# Values estimated by a neural network for real and hypothetical materials (not calculations)

- Rh2ZnGe (Fm-3m), (111) surface plane: ML-r2SCAN work function φ 4.58 eV
- AgZnGaO3 (P2_1/c), Ag diffusion via vacancies, ion charge: 1, path: the easiest: ML-HSE06 on a learned potential's paths activation barrier for hopping 0.60 eV
- cubic KTaO3(110) on top of monoclinic SrGa4O7(100): ML-r²SCAN+rVV10 (remark: this method failed a lab check) work of separation per unit area 1.71 J/m^2
- ZnRu on amorphous Al2O3: ML-r2SCAN (remark: a learned potential made the glass) unrelaxed work of adhesion 0.96 J/m^2
- InSb–Hg0.4375Mg0.5625Te heterointerface grown on Cd0.3125Mg0.6875S0.1875Te0.8125(001): ML-HSE06 with spin–orbit coupling (remark: this method failed a lab check) VBO (InSb relative to Hg0.4375Mg0.5625Te) 0.87 eV
- cubic AlAs(110) covered by trigonal PtSe2(0001): ML-r²SCAN+rVV10 with HSE06 band edges (remark: this method failed a lab check) φBn 1.05 eV
- Zr6NiGa (Pm-3), (312) surface plane: ML-r2SCAN work function φ 3.50 eV
- C4F8ClN (P2_1/c): ML-r²SCAN+rVV10 average electron effective mass 6.0 m0
- Y3TaCu7O10 (Cmcm): ML-r2SCAN shear modulus of elasticity 36.7 GPa
- amorphous Zn54Ge30S12Sn4 oxide: ML-r2SCAN (remark: a learned potential made the glass) static dielectric constant 10.2
- Fd-3m ZnRh2O4(100) on F-43m ScPtSb(110), fit 2: ML-r²SCAN+rVV10 with HSE06 band edges VBO (ZnRh2O4 relative to ScPtSb) -1.58 eV
- β-Al0.75Ga1.25O3–β-Al0.5In0.25Ga1.25O3 heterointerface grown on β-Al1.25Ga0.75O3(010): an ML model of a dielectric-dependent hybrid with spin–orbit coupling (remark: this method failed a lab check) CBO (β-Al0.5In0.25Ga1.25O3 relative to β-Al0.75Ga1.25O3) -0.65 eV
- Mg16Zn7GeTe8S16 (Pm), (11-1) surface: ML-r2SCAN surface energy 0.43 J/m^2
- V2Mo4CuAl (R-3m), (01-15) surface plane: ML-r2SCAN work function φ 4.27 eV
- a-In31Nb12Si35B22: ML-r2SCAN (remark: a learned potential made the glass) mass density ρm 5.51 g/cm³
- ThTi7N8 (Fm-3m): ML-r2SCAN αV/3 at room temperature 8.5 ppm/°C